CoSr on amorphous HfO2 by ML-r2SCAN meta-GGA (remark: a learned potential made the glass; this method failed a lab check) → effective workfunction Φ_eff 3.26 eV